Estimates, from a fitted model

Columns: ML-estimated thermal conductivity [W/(cm K)]; ML-estimated bulk modulus K [GPa]
Hg0.56Cd0.44Te is 0.0107 40.0
RbP2Fe2 is 0.054 49.2
Tb3Sc9Ta2O23 is 0.0203 174
LiYbS2 is 0.0270 61
TmOF is 0.054 144
NaGaSi3O8 is 0.0236 59
BiInS3 is 0.0082 43.7
CsS2Y (P63/mmc, No. 194) is 0.0213 45.8
YbBe2As2 is 0.072 77
Zr0.92Ge0.08O2 is 0.0462 199
CoPSe3 is 0.052 34.4
SiMnTl2Te4 is 0.0051 21.8
Ti7O8N4 is 0.0467 210
Zn3Hg2S4Se is 0.0097 66
Na3PbF5 is 0.0158 40.4
CoO5PbSi is 0.0275 109